At the ML-PBEsol+U level, EuAlS3 (Pnma) (remark: without LO-TO splitting) shows a maximum zone-center phonon frequency (no LO-TO splitting) of 401 1/cm.
According to ML-r2SCAN meta-GGA, Cs2NaLaF6 (Fm-3m) (remark: without LO-TO splitting) has a maximum zone-center phonon frequency (no LO-TO splitting) of 431 1/cm.
According to ML-r2SCAN meta-GGA, monoclinic Mg2MoO5 (P2_1/m) (remark: without LO-TO splitting) has a maximum zone-center phonon frequency (no LO-TO splitting) of 955 1/cm.
At the ML-r²SCAN+U level, monoclinic Zn3WO6 (C2) (remark: without LO-TO splitting) shows a maximum zone-center phonon frequency (no LO-TO splitting) of 850 1/cm.
According to ML-r2SCAN meta-GGA, hexagonal Pr6Zn2Se2S3O14 (P6_3/mmc) (remark: without LO-TO splitting) has a maximum zone-center phonon frequency (no LO-TO splitting) of 899 1/cm.
According to ML-r2SCAN meta-GGA, orthorhombic LiAlMo2N4 (Pnnm) (remark: without LO-TO splitting) has a maximum zone-center phonon frequency (no LO-TO splitting) of 798 1/cm.
According to ML-r2SCAN meta-GGA, cubic Sb4Pu2N (Fd-3m) (remark: without LO-TO splitting) has a maximum zone-center phonon frequency (no LO-TO splitting) of 412 1/cm.
At the ML-r²SCAN+rVV10 level, HgSO2 (P21/c) (remark: without LO-TO splitting) shows a maximum zone-center phonon frequency (no LO-TO splitting) of 1019 1/cm.
According to ML-r2SCAN meta-GGA, monoclinic SrHf2O5 (C2/m) (remark: without LO-TO splitting) has a maximum zone-center phonon frequency (no LO-TO splitting) of 809 1/cm.
According to ML-r2SCAN meta-GGA, monoclinic WMoO6 (P2_1/c) (remark: without LO-TO splitting) has a maximum zone-center phonon frequency (no LO-TO splitting) of 1056 1/cm.
According to ML-r2SCAN meta-GGA, hexagonal Sc2GeSe (P6_3/mmc) (remark: without LO-TO splitting) has a maximum zone-center phonon frequency (no LO-TO splitting) of 278 1/cm.
According to ML-r²SCAN+U+rVV10, MnF2 (P-3m1) (remark: without LO-TO splitting) has a maximum zone-center phonon frequency (no LO-TO splitting) of 431 1/cm.
At the ML-r2SCAN meta-GGA level, SrMg(CO3)2 (R-3) (remark: without LO-TO splitting) shows a maximum zone-center phonon frequency (no LO-TO splitting) of 1446 1/cm.
At the ML-r²SCANh level, cubic La2InSbO6 (Fm-3m) (remark: without LO-TO splitting) shows a maximum zone-center phonon frequency (no LO-TO splitting) of 618 1/cm.
According to ML-r2SCAN meta-GGA, TaMn (Pm-3m) (remark: without LO-TO splitting) has a maximum zone-center phonon frequency (no LO-TO splitting) of 255 1/cm.
At the ML-HSE06 hybrid DFT level, rhombohedral Ba2MgB3Hg3O9F3 (R3) (remark: without LO-TO splitting) shows a maximum zone-center phonon frequency (no LO-TO splitting) of 1266 1/cm.